Properties predicted by machine learning for known or invented materials (not simulated directly):

Ni(111) deposited on rock salt-type NaCl(001) by ML-r²SCAN+rVV10 with HSE06 band edges => Schottky barrier to the conduction band 2.7 eV
(110) O24Ru4Sr8TeW surface in C2/m by ML-PBEsol => surface energy γ 0.9 J m⁻²
Bi in Cmce, dilute limit of Al doping by ML-r²SCAN+rVV10 => solution energy referenced to the solute's elemental chemical potential 0.5 eV
ScN(100) [Fm-3m]/Zn3P2(001) [P42/nmc] heterostructure by ML-r²SCAN+rVV10 with HSE06 band edges => valence band lineup (ScN measured from Zn3P2) -0.9 eV
(0001) As2GeS5 surface in P63/mmc by ML-r²SCAN+rVV10 => surface energy γ 0.1 J m⁻²
amorphous W0.69Ca0.23Mg0.08Ox by ML-r²SCAN (remark: a learned potential made the glass) => zero-frequency dielectric constant 10
amorphous S0.67Ge0.23Si0.1 by ML-r²SCAN+D3 (remark: a learned potential made the glass) => energy of formation (E_form) -0.4 eV per atom
amorphous Al80Te20 oxynitride with 50% N by ML-r²SCAN+rVV10 (remark: a learned potential made the glass) => gravimetric density 3.9 g cm⁻³